Estimated by a model fitted to DFT

* Pm-3n W(110) deposited on Pm-3m YbHg(110): ML-estimated r2SCAN+rVV10 W_sep 2.9 J/m²
* Pm-3m CoAl(110) deposited on I-42d AgInTe2(110): ML-estimated r2SCAN+rVV10 (remark: this method failed a lab check: work of separation) W_sep 1.6 J/m²
* Pm-3m TbZn(100) deposited on Pnma BaCu2S2(101): ML-estimated r2SCAN+rVV10 (remark: this method failed a lab check: work of separation) W_sep 2.5 J/m²
* Pnma Co2Si(001) deposited on Fd-3m Lu2Ti2O7(110): ML-estimated r2SCAN+rVV10 (remark: this method failed a lab check: work of separation) W_sep 1.6 J/m²
* Pm-3m MgAu(111) deposited on Fm-3m ScAs(100): ML-estimated r2SCAN+rVV10 W_sep 1.3 J/m²
* P63/mmc La(0001) deposited on I4/mcm CoSn2(100): ML-estimated r2SCAN+rVV10 W_sep 2.8 J/m²
* Cmcm Hf3AlN(021) deposited on I-42d AgAlS2(101): ML-estimated r2SCAN+rVV10 (remark: this method failed a lab check: work of separation) W_sep 2.4 J/m²
* C2/m Pt3Si(10-1) on Pm-3m MgPd(110): ML-estimated r2SCAN+rVV10 W_sep 3 J/m²
* Fd-3m LaPt2(110) deposited on Pm-3m ZrIr3(100): ML-estimated r2SCAN+rVV10 W_sep 3.7 J/m²
* Fm-3m Pt(111) deposited on Fm-3m Pb(110): ML-estimated r2SCAN+rVV10 W_sep 2.7 J/m²
* R-3m BaSiF6(11-20) deposited on Fd-3m ZnAl2S4(111): ML-estimated r2SCAN+rVV10 W_sep 0.6 J/m²
* I4/mcm CuAl2(211) on P6/mmm YCo5(11-21): ML-estimated r2SCAN+rVV10 W_sep 3.8 J/m²